These calculated values have been blurred a little, so none is exact

According to approximate r2SCAN, Ru_Ta with a neighbouring V_Ta in bcc Ta has a migration barrier (in all three dimensions) of 2.42 eV. According to approximate HSE06, Ni atom at an interstitial site [0] in bixbyite Sc2O3 has a long-range migration barrier (in all three dimensions) of 0.36 eV. According to approximate r2SCAN, Mg(i) with charge +2 in monoclinic ZrO2 has an activation energy for migration (in all three dimensions) of 2.51 eV. At the approximate HSE06 level, Si on the C site next to an extra, interstitial H atom in C in Fd-3m shows a binding energy (positive if they attract) (Si_C(0) + H_i(-1) → Si_C–H_i(-1)) of -0.03 eV. According to approximate HSE06, the first-neighbour pair formed by Li substituting for Ga and F on the N sublattice in wurtzite GaN has a binding energy at E_F = mid-gap of 2.91 eV. According to approximate r2SCAN, the -1 state of Br(i) in anatase TiO2 has a migration enthalpy (within the (0 0 1) plane) of 0.71 eV. At the approximate HSE06 level, O on N's site next to Si on N's site in β-Si3N4 (remark: some electrons of O_N–Si_N(-4) may be the host's own; O_N–Si_N(-4) may not be converged; the host may rearrange around O_N(-3); some electrons of O_N(-3) may be the host's own) shows a binding energy with the Fermi level at the conduction band's bottom of -0.1 eV. According to approximate HSE06, the nearest-neighbour pair of the O_i defect and O at an interstitial site in A-La2O3 (remark: the host may rearrange around O_i(+2)) has a reaction energy gain for O_i(0) + O_i(+2) → O_i–O_i(+2) of 0.04 eV. At the approximate r2SCAN level, Fe_int [0] in BN (hexagonal, unpaired electrons: 2) shows a migration barrier (within the (0 0 1) plane) of 0.99 eV. At the approximate HSE06 level, Cl occupying one O site directly beside Zr at a site normally held by Al in α-Al2O3 shows a reaction energy gain for Cl_O(+1) + Zr_Al(+1) → Cl_O–Zr_Al(+2) of -0.19 eV. According to approximate HSE06, substitutional O on the F site and Na on the Ca sublattice on neighbouring sites in fluorite CaF2 (remark: the host may rearrange around Na_Ca–O_F(0)) has a 0/-1 charge-state transition energy above the VBM of 2.99 eV. According to approximate HSE06, a complex of an extra H atom between lattice sites and the C-on-O substitution at nearest-neighbour separation in polar orthorhombic HfO2 (remark: C_O–H_i(+5) may not be converged) has a transition level below conduction band (+5/+3) of 3.79 eV. At the approximate r2SCAN level, Pt on W moving with a neighbouring V_W in W (bcc) shows a kinetic barrier to long-range diffusion (in all three dimensions) of 1.99 eV. At the approximate HSE06 level, a nearest-neighbor pair of a hydrogen atom at an interstitial site and a Se_Si substitution in diamond cubic Si shows a binding energy with the Fermi level at mid-gap of 1.8 eV. According to approximate r2SCAN, P in interstitial configuration [-1] in 4H-SiC has a migration energy (within the (0 0 1) plane) of 0.8 eV. According to approximate HSE06, Al on Ti's site next to F on O's site in tetragonal SrTiO3 in I4/mcm (remark: sensitive to the host's soft mode; the perfect host can distort, which the reference lacks) has a pair binding energy at total charge +1 of 0.07 eV. At the approximate HSE06 level, the Be_Al-V_Al complex in zinc-blende AlAs (remark: Be_Al–v_Al can rearrange into a lower defect) shows a transition level below conduction band (-2/-3) of 1.36 eV. According to approximate HSE06, F on O's site next to W on In's site in crystalline InGaZnO4, with Ga and Zn ordered in rows (remark: at or just beyond a band edge in HSE06) has a CBM-referenced depth of ε(+2/+1) of -0.52 eV. At the approximate HSE06 level, an empty O lattice site immediately neighbouring the Sn_Zn substitutional defect in wurtzite ZnO (remark: Sn_Zn–v_O(+4) may not be converged) shows a binding energy (positive if they attract) (Fermi level at the valence band's top) of -2.15 eV. According to approximate HSE06, one W atom in place of a host Hf atom next to Y occupying one Zr site in HfZrO4 in Pc (an ordered alloy) has a neutral complex dissociation energy of 2.69 eV. At the approximate HSE06 level, the 1NN complex of F at a site normally held by O with Sb on the Ge sublattice in argutite (GeO2) shows a binding energy for F_O(+1) + Sb_Ge(+1) + 2 e⁻ → F_O–Sb_Ge(0) of -0.08 eV. According to approximate HSE06, the B_Si-V_O complex in hafnon, HfSiO4 has a binding energy (Fermi level at the valence band's top) of 1.4 eV. At the approximate HSE06 level, a complex of Sn on the Ga site and a vacant Ga site in zinc-blende GaAs (remark: Sn_Ga–v_Ga can rearrange into a lower defect; v_Ga can rearrange into a lower defect) shows a binding energy (positive if they attract) (Sn_Ga(+1) + v_Ga(-3) → Sn_Ga–v_Ga(-2)) of 1.28 eV. At the approximate HSE06 level, Cd on the In sublattice next to one Zn atom in place of a host In atom in zinc-blende InP (remark: the host may rearrange around Cd_In–Zn_In(0); Cd_In–Zn_In(-1) may not be converged) shows a ε(0/-1) − E_V of 0.12 eV. According to approximate HSE06, carbon replacing an oxygen atom next to phosphorus replacing a silicon atom in quartz (SiO2) in P3221 (remark: the host may rearrange around C_O–P_Si(+3); C_O–P_Si(+3) may not be converged) has a binding energy of the complex formed via C_O(+2) + P_Si(+1) → C_O–P_Si(+3) of -1.32 eV. According to approximate HSE06, Si on Y's site next to Si on Y's site in bixbyite Y2O3 (remark: the host may rearrange around Si_Y–Si_Y(+4)) has an energy of the +4/+3 transition above the valence band top of 0.92 eV. At the approximate HSE06 level, a vacancy on the O sublattice adjacent to the V_Al defect in rhombohedral LaAlO3 (remark: the host may rearrange around v_Al–v_O(+1)) shows a location of ε(+1/-1) above the valence band edge of 1.22 eV. At the approximate HSE06 level, Ga occupying one Al site and an interstitial N atom side by side in wurtzite AlN in P63mc shows a -1/-3 level below the conduction band minimum of 0.83 eV. At the approximate HSE06 level, N substituting for O beside a Mg_In substitution in bixbyite In2O3 in Ia-3 shows a binding energy of the pair in charge state +1 of 1.43 eV. At the approximate HSE06 level, Si on Ga's site next to a vacancy of Ga in beta-Ga2O3 in C2/m (remark: Si_Ga–v_Ga(+2) can rearrange into a lower defect; the host may rearrange around Si_Ga–v_Ga(+2); the host may rearrange around Si_Ga–v_Ga(+1); Si_Ga–v_Ga can rearrange into a lower defect) shows a E(+2/+1) − E_VBM of 0.34 eV.